Neural-network predictions (not calculations)

Crystal	Symmetry	Theory	Debye temperature [K]
Sr₂Pd₃CuGe₂	P3m1	ML-DFT (r2SCAN)	245
Sr₂MnZn₃Si₄	P4̄m2	ML-DFT (r2SCAN)	393
Al₂Pd₂Au₃	C2/m	ML-DFT (r2SCAN)	230
Zr3SiN	Cmcm	ML-DFT (r2SCAN)	518
Co₆GeAu	P4/mmm	ML-DFT (r2SCAN)	374
Ag₂ZnS₂	P4₃2₁2	ML-DFT (r2SCAN)	214
BeCdHg3S5	Cc	ML-DFT (r2SCAN)	208
La₂Hf₂V₃Si₄Ge₄	P4̄m2	ML-DFT (r2SCAN)	415
Pd₄Au₃Bi₂	C2/m	ML-DFT (r2SCAN)	161
Ca₅Pa₈Sn₅S₃₀	Pm3̄n	ML-DFT (r2SCAN)	214
Y₄RhIrAs₂	P2/m	ML-DFT (r2SCAN)	287
Hf12Mg2Zn3Cu2	R3m	ML-DFT (r2SCAN)	266
Ca₂Pd₂Ir₂As₃	I4̄m2	ML-DFT (r2SCAN)	256
Y₂ORh₃	R3	ML-DFT (r2SCAN)	316
Sc₁₀Co₂Ni₃Ag₅	R3m	ML-DFT (r2SCAN)	305
Ca₄Cu₃Cl₁₂	Im3̄	ML-DFT (r2SCAN)	228